# Neural-network predictions

When LaYScAlO6 (space group P42) is calculated with ML-r2SCAN meta-GGA, the shear modulus is 99 GPa.
When non-crystalline Ge15As22Te47Se16 (at.%) is calculated with ML-HSE06 hybrid DFT (remark: a learned potential made the glass), the estimated gap without tail states is 1.51 eV.
When the (10-10) surface of Cd2MgGeP4 (space group P-3m1, no. 164) is calculated with ML-r2SCAN meta-GGA, the work function is 4.69 eV.
We ran ML-HSE06 hybrid DFT on SrCaMnGeO6 (space group P4mm) and found that its estimated band gap is 1.71 eV.
When the (110) surface of Zr-Co-Zn compound Zr2Co2Zn (space group P4/mbm, no. 127) is calculated with ML-r2SCAN meta-GGA, the surface energy is 1.91 J/m².
When the Zr2Pd/InGaAs2 (001) interface is calculated with ML-r2SCAN meta-GGA, the interface energy is -0.47 J/m².
When non-crystalline H51Si49 (ρ = 1.778 g/cm³) is calculated with ML-r2SCAN meta-GGA (remark: a learned potential made the glass), the static dielectric constant is 8.4.
When PtNi3Ga16Be2La4 (space group Cm, no. 8) is calculated with ML-r2SCAN meta-GGA, the plasma frequency is 3.40 eV.
When Cr12In4Te9Se4S3 (space group P1) is calculated with ML-r2SCAN+rVV10, the energy of formation is -0.52 eV per atom.
We ran ML-r2SCAN meta-GGA on Li2V6C11 (lithium vanadium carbide) (space group Fmmm, no. 69) and found that its energy of formation is -0.22 eV per atom.
We ran ML-r2SCAN+rVV10 with HSE06 band edges on a substitutional N impurity at the Te site (NTe) in In3CuP2Te2 (space group P-4m2, no. 115) (remark: further charges may be stable) and found that its transition level above valence band (0/-1) is 0.05 eV.
We ran ML-r2SCAN+rVV10 on Au and Se on each other's sites in Au4Se3O3 (space group Cc) (charge: 0) and found that its energy to exchange two nearby atoms is 1.43 eV.
When the (20-1) surface of SrCdSnO4 (strontium cadmium tin oxide) (space group P2/m, no. 10) is calculated with ML-r2SCAN meta-GGA, the ionization potential is 5.27 eV.
We ran ML-r2SCAN+rVV10 on Ca2SeS (space group P-4m2) and found that its mean electron mass is 0.53 electron masses.
When Lu2Zn2O5 (lutetium zinc oxide) (space group C2/m, no. 12) is calculated with ML-r2SCAN, quasi-harmonic to first order, the mean linear thermal expansion at 300 K by r2SCAN is 6.5 10⁻⁶/K.
We ran ML-r2SCAN with HSE06's shift on non-crystalline Ge36Si21Se13S30 (at.%) (remark: a learned potential made the glass; this method failed a lab check) and found that its estimated Tauc gap is 1.07 eV.